compound & symmetry & functional & states at the Fermi level [per eV per atom] \\
\hline
Au9Bi4Sb4Zn2 & C2/m & ML-r2SCAN+rVV10 & 0.393 \\